Estimates, from a fitted model

For each compound: ML-estimated fundamental gap [electron volts]; ML-estimated Debye temperature θ_D [K]
Ba₀.₂Sr₂.₈Yb₂O₅Cl₂ 3.79 320
AlCd2SbCl4 2.82 170
ClN₂Nb 1.71 330
Tm₁.₈Ho₀.₂O₃ (thulium holmium oxide) 5.49 390
Na2Ba0.1Sr0.9O2 4.65 440
ZnS0.61Se0.39 3.09 310
PrTm3Te6 0.75 190
Eu0.5Sr1.5GaNbO6 2.85 470
Sr₃As₂S₈ 2.41 260
B₂V₂Se₃O₁₅ 2.83 370
Cu2.05Hg0.0588Mg0.9212Sn0.99Se4 (space group I-42m) 1.10 230
Ag3ErCl6 3.72 140
ZnGe₂S₅ 3.02 260
ZnCaSeO 3.46 320
NaAuO2 (space group P4/mbm) 1.72 280
Si₀.₀₄₆Ge₀.₉₄₅Sn₀.₀₀₈₅Mg₀.₀₀₀₅ 0.72 360
Li₂SiSeO₆ 5.45 600
Sn₀.₁₉Be₀.₈₁Se (tin beryllium selenide) 2.19 310
Li2PtS3 (space group C2/m) 1.46 280
K₂Ir₂Mo₂O₁₁ (potassium iridium molybdenum oxide) 1.06 270
KInCuS3 1.67 230
AlCu₃Te₃ (aluminum copper telluride) 1.33 230
Rb5IO5.88Pd0.12 2.08 220
MoEu₃NdS₃O₆ 1.69 320